Estimates for ideal, clean interfaces

formula	method	remark	ideal work of separation [J/m²]
hexagonal Zr(10-10) on top of cubic ZrMo2(111)	ML-r2SCAN+rVV10	-	5.43
cubic Nb3Te(110) on top of orthorhombic Gd3NbO7(100)	ML-r2SCAN+rVV10	this method failed a lab check: work of separation	2.65
cubic CsAu(110) on top of cubic BeS(110)	ML-r2SCAN+rVV10	-	0.49
rhombohedral CdCN2(01-12) on top of rhombohedral Cr2O3(01-12)	ML-r2SCAN+rVV10	-	1.03